# ML estimates for known or invented materials

BeB2O4 (space group P1, No. 1) / ML-DFT (r2SCAN) / frequency of the highest polar LO mode 1308 cm⁻¹
calcium rhodium gold germanide (CaRhAuGe2) (space group P4/nmm, No. 129) / ML-DFT (r2SCAN) / real part of the dielectric constant at a wavelength of 633 nm -9.4
La32Zn24Co7Cu intermetallic (space group P312, No. 149) / ML-DFT (r2SCAN) / reflectance at 633 nm 60.7 %
Ba2La3Tb3Mn2O13 (space group R-3c, No. 167) / ML-r²SCAN+U and HSE06 / ionic dielectric constant 24.8
Y4Ta3Ga2Fe3 intermetallic (space group P1, No. 1) / ML-DFT (r2SCAN) / ratio of absorption cross-section to particle volume for a small sphere suspended in water at wavelengths of 700 to 1350 nm 4.57 μm²/μm³
Bi2Te2S (space group Amm2, No. 38), vacancy on the Bi sublattice, in the growth that favours it most / ML-r²SCAN+rVV10 with HSE06 band edges (remark: further charges may be stable) / defect formation energy at the valence band maximum (q = +2) 1.02 eV
cesium zinc telluride (Cs2ZnTe2) (space group P42/mcm, No. 132) / ML-r²SCAN+rVV10 / elastic modulus (E) 16.6 GPa
TaVRh2In2 intermetallic (space group Amm2, No. 38) / ML-DFT (r2SCAN) / maximum plasma frequency 2.55 eV
lanthanum gallium silicide (La3Ga2Si4) (space group C2/m, No. 12) / ML-DFT (r2SCAN) / ε_2 at 633 nm 15.7
MgLa2Bi2 intermetallic (space group P4/mbm, No. 127) / ML-r²SCAN+rVV10 / E_coh 4.03 eV atom⁻¹
Pa3MnNb2Te3O21 (space group P212121, No. 19) / ML-r²SCAN+U+rVV10 / μ_0M_s 0.085 T
La2Sc4IrAu intermetallic (space group Amm2, No. 38) / ML-DFT (r2SCAN) / elastic anisotropy (universal index) 0.63
HfP2Se7 (space group C2/m, No. 12) / ML-r²SCAN+rVV10 and r²SCAN / total infrared intensity 2193 km/mol
Sr4Zn14Ge2PdPt (space group I4mm) / ML-DFT (r2SCAN) / ε_2^inter(5 eV) 5.09
barium titanium arsenide (BaTiAs2) (space group R-3m, No. 166) / ML-DFT (r2SCAN) / interconnect figure of merit ρλ 51.6 ×10⁻¹⁶ Ω m²
C12H8BrIP2O4 (space group P-1, No. 2) / ML-r²SCAN+rVV10 shifted to the HSE06 gap / n_∞ 1.83